## monolayer MoS2 in contact with Sb(0001)
ML-r²SCAN+rVV10 results
unrelaxed work of adhesion: 0.26 J/m²

## monolayer TiS3 in contact with Cu(111)
ML-r²SCAN+rVV10 results
unrelaxed work of adhesion: 1.35 J/m²

## monolayer MoSe2 in contact with WSi2(110)
ML-r²SCAN+rVV10 results
unrelaxed work of adhesion: 0.84 J/m²

## monolayer GaTe in contact with ZrSiSe
ML-r²SCAN+rVV10 results
unrelaxed work of adhesion: 0.28 J/m²

## monolayer α-In2Se3 (octahedral In down) in contact with Co(10-10)
ML-r²SCAN+rVV10 results
unrelaxed work of adhesion: 3.11 J/m²

## monolayer arsenene on Pd(110)
ML-r²SCAN+rVV10 results
unrelaxed work of adhesion: 2.64 J/m²

## monolayer MoTe2 on HfTe2
ML-r²SCAN+rVV10 results
unrelaxed work of adhesion: 0.27 J/m²

## monolayer PbI2 in contact with Hf(0001)
ML-r²SCAN+rVV10 results
unrelaxed work of adhesion: 2.65 J/m²

## monolayer GaS in contact with Ag(111)
ML-r²SCAN+rVV10 results
unrelaxed work of adhesion: 0.44 J/m²

## monolayer GaTe on TiC(100)
ML-r²SCAN+rVV10 results
unrelaxed work of adhesion: 0.36 J/m²

## monolayer arsenene on NiSi2(111)
ML-r²SCAN+rVV10 results
unrelaxed work of adhesion: 0.73 J/m²

## monolayer SnS on PdTe2
ML-r²SCAN+rVV10 results
unrelaxed work of adhesion: 0.39 J/m²

## monolayer ZrSe2 in contact with Ag(100)
ML-r²SCAN+rVV10 results
unrelaxed work of adhesion: 0.85 J/m²

## monolayer α-In2Se3 (octahedral In down) in contact with Ni(111)
ML-r²SCAN+rVV10 results
unrelaxed work of adhesion: 1.91 J/m²

## monolayer HfS2 in contact with Os(10-10)
ML-r²SCAN+rVV10 results
unrelaxed work of adhesion: 1.88 J/m²

## monolayer ZrNCl on NiSi2(110)
ML-r²SCAN+rVV10 results
unrelaxed work of adhesion: 0.28 J/m²

## monolayer α-In2Se3 (octahedral In down) in contact with Al(110)
ML-r²SCAN+rVV10 results
unrelaxed work of adhesion: 1.70 J/m²

## monolayer α-In2Se3 (octahedral In down) in contact with TiN(100)
ML-r²SCAN+rVV10 results
unrelaxed work of adhesion: 1.04 J/m²

## monolayer GaTe in contact with TiTe2
ML-r²SCAN+rVV10 results
unrelaxed work of adhesion: 0.24 J/m²

## monolayer PtSe2 in contact with ZrTe2
ML-r²SCAN+rVV10 results
unrelaxed work of adhesion: 0.26 J/m²

## monolayer InSe in contact with PdBi2
ML-r²SCAN+rVV10 results
unrelaxed work of adhesion: 0.33 J/m²

## monolayer SnSe2 on Sb(0001)
ML-r²SCAN+rVV10 results
unrelaxed work of adhesion: 0.30 J/m²

## monolayer ZrSe2 in contact with Co(0001)
ML-r²SCAN+rVV10 results
unrelaxed work of adhesion: 1.23 J/m²

## monolayer GeS on Ru(0001)
ML-r²SCAN+rVV10 results
unrelaxed work of adhesion: 2.50 J/m²